Estimates for ideal, clean interfaces

film of A15 Cr3Si(100) on cubic TiRu(110) by estimated r2SCAN+rVV10 => W_sep 4.67 J/m^2
Fd-3m Bi2Ru2O7(111) on Im-3m Cr(111) by estimated r2SCAN+rVV10 => W_sep 3.66 J/m^2
film of SiO2(101) [P41212] on rhombohedral ZnPdF6(0001) by estimated r2SCAN+rVV10 => W_sep 1.4 J/m^2
P-421m BaSe3(101) on Fm-3m SrCl2(111) by estimated r2SCAN+rVV10 => W_sep 0.29 J/m^2
Cmce Ga(111) on P63/mmc Zn(0001) by estimated r2SCAN+rVV10 => W_sep 1.2 J/m^2
NiAl(110)/LiF(110) stack by estimated r2SCAN+rVV10 (remark: this method failed a lab check: a work of adhesion's change between two substrates) => W_sep 0.66 J/m^2
film of bcc Mo(100) on monoclinic Co2Al9(101) by estimated r2SCAN+rVV10 => W_sep 4.47 J/m^2
P21/c La2Si2O7(011) on P21/m HfS3(001) by estimated r2SCAN+rVV10 => W_sep 0.34 J/m^2
film of orthorhombic HfGeTe4(010) on cubic MgTe2(110) by estimated r2SCAN+rVV10 => W_sep 0.21 J/m^2
Sb(0001)/baddeleyite-structured HfO2(001) stack by estimated r2SCAN+rVV10 (remark: this method failed a lab check: a work of adhesion's change between two substrates) => W_sep 0.45 J/m^2
film of tetragonal NbP(001) on rock-salt TbTe(100) by estimated r2SCAN+rVV10 => W_sep 2.09 J/m^2
film of hexagonal Tb(0001) on SiC(100) [F-43m] by estimated r2SCAN+rVV10 (remark: this method failed a lab check: work of separation) => W_sep 5.08 J/m^2
film of pyrite-type PdAs2(110) on orthorhombic Y3Ge5(001) by estimated r2SCAN+rVV10 => W_sep 1.92 J/m^2
film of tetragonal TiAl3(101) on hexagonal V2AlC(0001) by estimated r2SCAN+rVV10 => W_sep 4.2 J/m^2
film of monoclinic Pd7Se2(001) on tetragonal AlGaAs2(100) [zincblende (110)] by estimated r2SCAN+rVV10 (remark: this method failed a lab check: work of separation) => W_sep 2.03 J/m^2
film of orthorhombic FeAl3Si2(001) on β′-TaRu(101) by estimated r2SCAN+rVV10 => W_sep 3.83 J/m^2
film of hcp Tl(0001) on orthorhombic Ba2ZnBi2(010) by estimated r2SCAN+rVV10 (remark: this method failed a lab check: work of separation) => W_sep 0.69 J/m^2
film of cubic Fe(110) on orthorhombic BaCO3(101) by estimated r2SCAN+rVV10 (remark: this method failed a lab check: work of separation) => W_sep 0.66 J/m^2
film of hexagonal Zr(10-10) on fcc Cu(111) by estimated r2SCAN+rVV10 => W_sep 3.52 J/m^2
film of cubic Cs2SnCl6(111) on rhombohedral Sb2Te3(0001) by estimated r2SCAN+rVV10 => W_sep 0.22 J/m^2
film of cubic NiAl(111) on cubic LaPb3(111) by estimated r2SCAN+rVV10 => W_sep 2.21 J/m^2
film of cubic LuRh2(111) on cubic LaRh2(111) by estimated r2SCAN+rVV10 => W_sep 4.17 J/m^2
Fm-3m Pb(100) on P-4m2 Si3Ge(112) [diamond structure (110)] by estimated r2SCAN+rVV10 (remark: this method failed a lab check: work of separation) => W_sep 1.37 J/m^2
film of delafossite PtCoO2(01-12) on tetragonal Y2BiO2(001) by estimated r2SCAN+rVV10 => W_sep 3.07 J/m^2
film of cubic FeCo(110) on post-perovskite CaPtO3(010) by estimated r2SCAN+rVV10 (remark: this method failed a lab check: work of separation) => W_sep 2.88 J/m^2
film of tetragonal MoO2(001) on tetragonal Zr2Si(001) by estimated r2SCAN+rVV10 => W_sep 4.46 J/m^2
film of hexagonal WN(10-10) on cubic La(111) by estimated r2SCAN+rVV10 => W_sep 3 J/m^2
film of orthorhombic PtGe(011) on hexagonal Sr(10-10) by estimated r2SCAN+rVV10 => W_sep 2.17 J/m^2
Fm-3m Al(111) on P2/c MgWO4(010) by estimated r2SCAN+rVV10 (remark: this method failed a lab check: work of separation) => W_sep 0.62 J/m^2
film of fcc Au(111) on cubic LaRu2(100) by estimated r2SCAN+rVV10 => W_sep 2.77 J/m^2
film of rhombohedral Y2C(0001) on trigonal HfS2(0001) by estimated r2SCAN+rVV10 (remark: this method failed a lab check: work of separation) => W_sep 2.73 J/m^2
film of tetragonal HfH2(112) on tetragonal RbAlF4(100) by estimated r2SCAN+rVV10 (remark: this method failed a lab check: work of separation) => W_sep 0.8 J/m^2